Machine-learning estimates, not calculations

According to surrogate r2SCAN+rVV10, Cu2GeTe3(101) on a Sb2Te(0001) substrate has an interface separation energy of 0.6 J/m^2.
According to surrogate r2SCAN+rVV10, CoPt(100) on a Sr3P4(010) substrate (remark: this method failed a lab check: work of separation) has an interface separation energy of 2.6 J/m^2.